Compound & Symmetry & Theory & Remark & Highest zone-center phonon [cm⁻¹] \\
\hline
HfThZr2Cl16 & P-1 & ML-r²SCANh & without LO-TO splitting & 376 \\
YHf$_{2}$U$_{2}$VO$_{13}$ & No. 4 & ML-r2SCAN meta-GGA & without LO-TO splitting & 786 \\
Be$_{7}$VSi$_{7}$Ag$_{14}$Se$_{29}$ & No. 7 & ML-HSEsol & without LO-TO splitting & 557 \\
Cu$_{2}$CrS$_{4}$ & No. 121 & ML-r2SCAN meta-GGA & without LO-TO splitting & 475 \\
RbNa$_{3}$I$_{4}$O$_{12}$ & No. 62 & ML-r2SCAN meta-GGA & without LO-TO splitting & 824 \\
magnesium wolframate & No. 13 & ML-HSE06 hybrid DFT & without LO-TO splitting & 938 \\
Ag$_{6}$PoTe$_{2}$Se$_{3}$S$_{6}$ & No. 9 & ML-r²SCAN+rVV10 & without LO-TO splitting & 327 \\
ScPt2Al & Cmcm & ML-r2SCAN meta-GGA & without LO-TO splitting & 344 \\